ML-r2SCAN gives the (0001) surface of Li3Ca2Lu2SbS9 in R3 an ionisation energy of 5.59 eV.
ML-r2SCAN+rVV10 predicts that a (001)-oriented surface of tetragonal HgCdTe2 in P-4m2 has an ionisation energy of 5.43 eV.
ML-r2SCAN+rVV10 gives a (11-20)-oriented surface of trigonal MgCdTeSe in P3m1 an ionisation energy of 5.78 eV.
ML-r2SCAN+U predicts that a (110)-oriented surface of tetragonal CeMgTeO6 in P4_2nm has an ionisation energy of 7.33 eV.
ML-r2SCAN gives the (10-1) surface of CuZnO2 in C2/m an ionisation energy of 5.06 eV.
ML-r2SCAN+rVV10 predicts that the (10-11) surface of CaBe2As2 in P-3m1 has an ionisation energy of 3.89 eV.
ML-r2SCAN gives a (100)-oriented surface of monoclinic CuHg(SeO3)2 in P2_1/c an ionisation energy of 6.58 eV.
ML-r2SCAN+rVV10 gives a (001)-oriented surface of triclinic NaGeTe2 in P-1 an ionisation energy of 4.13 eV.
ML-r2SCAN+rVV10 gives a (110)-oriented surface of orthorhombic Be4Ga4PAs3Se4 in P222_1 an ionisation energy of 5.61 eV.
ML-r2SCAN gives a (010)-oriented surface of orthorhombic Cs2MnSiO4 in Cmc2_1 an ionisation energy of 2.06 eV.
ML-r2SCAN gives a (001)-oriented surface of tetragonal AgNa2AsS4 in I-42m an ionisation energy of 5.57 eV.
ML-r2SCAN gives a (110)-oriented surface of orthorhombic Na2CuO2 in Immm an ionisation energy of 3.36 eV.
ML-r2SCAN gives a (100)-oriented surface of triclinic Al4InCuP2S4 in P1 an ionisation energy of 5.43 eV.
ML-r2SCAN predicts that the (001) surface of KZn2(HAsO4)(AsO4) in P-1 has an ionisation energy of 6.53 eV.
ML-r2SCAN predicts that a (10-10)-oriented surface of rhombohedral Na2ZnF4 in R-3 has an ionisation energy of 7.02 eV.
ML-r2SCAN+rVV10 predicts that a (201)-oriented surface of orthorhombic Bi3GaTe6 in Cmc2_1 has an ionisation energy of 5.07 eV.